| compound | space group | case | method | remark | result |
|---|---|---|---|---|---|
| ordered GeSe₀.₇₅S₀.₂₅ | P1̄, #2 | S_Ge center, in the growth that favours it most | ML-r2SCAN+rVV10 with HSE06 band edges | further charges may be stable | formation energy with the Fermi level at midgap 1.8 eV |
| In₆O₇ | P2₁/m, #11 | - | ML-DFT (r2SCAN) | without LO-TO splitting | maximum zone-center phonon frequency (no LO-TO splitting) 595 cm⁻¹ |
| CaLa₆InNi₆Ir | F4̄3m, #216 | In_Ir–Ir_In double antisite, charge: 0 | ML-DFT (r2SCAN) | - | swap energy ΔE_swap for two nearby atoms 0.8 eV |
| CaMgSeS | P63/mmc | - | ML-hybrid DFT (HSE06) | - | electronic dielectric constant 4.9 |
| La₄Pt₃Sn | Pmm2, #25 | - | ML-DFT (r2SCAN) | - | bulk elastic modulus 78 GPa |
| CaScNi2Ga | I-4 | - | ML-DFT (r2SCAN) | - | ωp 3.3 eV |
| SrCa3Mn8O16 | P1 | - | ML-r2SCAN+U | - | mh* 5 m0 |
| VO₂F | Ima2, #46 | - | ML-r2SCAN+rVV10 | - | formation energy from the elements -2.6 eV/atom |
| Ir(111) coating on YF₃(001) (β-YF3 structure) | - | - | ML-r2SCAN+rVV10 with HSE06 band edges | - | φBn 5.1 eV |
| KTaₓSb₁₋ₓO₃ (x = 0.75)/SrₓCa₁₋ₓHfO₃ (x = 0.5) heterostructure on PbZrO₃(001) | - | - | an ML model of a dielectric-dependent hybrid + spin-orbit coupling | this method failed a lab check | hole barrier from KTa₀.₇₅Sb₀.₂₅O₃ into Sr₀.₅Ca₀.₅HfO₃ 0.3 eV |
| a-Ga₀.₆₅Al₀.₃₅O₀.₇₅N₀.₅ | - | - | ML-DFT (r2SCAN) | a learned potential made the glass | estimated band gap including tail states 2.5 eV |
| KPdHfF7 | Pnna | - | ML-DFT (r2SCAN) | - | mh* 20 m0 |
| HfTiCSe | P3̄m1, #164 | - | ML-DFT (r2SCAN) | - | shear elastic modulus 119 GPa |
| NaSbO₃/LaGaO₃ heterostructure on SrTiO₃(001) | - | - | an ML model of a dielectric-dependent hybrid + spin-orbit coupling | this method failed a lab check | electron barrier from NaSbO₃ into LaGaO₃ 3.1 eV |
| ErTaO₄(010) surface | C2/c, #15 | - | ML-DFT (r2SCAN) | 4f levels left out | ionisation energy 8.0 eV |
| FrGeF5 | Imma | - | ML-hybrid DFT (HSE06) | - | electronic dielectric constant 2.0 |
| NaRhS₂ | R3̄m, #166 | - | ML-r2SCAN and HSE06 | - | static dielectric constant ε0 12 |
| I-42d SiO2(110) on I-42m Zr3GeO8(001) | - | - | ML-r2SCAN+rVV10 with HSE06 band edges | - | hole barrier from SiO₂ into Zr₃GeO₈ -0.9 eV |
| AuSi₄ | Ccce, #68 | Au_Si–Si_Au double antisite, charge: 0 | ML-DFT (r2SCAN) | - | swap energy ΔE_swap for two nearby atoms 1.0 eV |
| InAs₁₋ₓPₓ (x = 0.8125)/GaP heterostructure on InAs(001) | - | - | ML-HSE06 + spin-orbit coupling | this method failed a lab check | electron barrier from InAs₀.₁₈₇₅P₀.₈₁₂₅ into GaP 0.0 eV |
| Al₆Ga₄Co₅Pt₂Rh₃ | Imma, #74 | - | ML-DFT (r2SCAN) | - | formation energy from the elements -0.7 eV/atom |
| Ca3Ag3Au2 | Cmcm | - | ML-DFT (r2SCAN) | - | ωp 3.8 eV |
| Cs₂SnSe₃(010) surface | P1̄, #2 | from the bulk band edges | ML-hybrid DFT (HSE06) | - | ionisation energy 4.8 eV |
| K(110) on WB(112) (α-MoB structure) | - | - | ML-r2SCAN+rVV10 | this method failed a lab check | ideal work of separation 1.2 J/m² |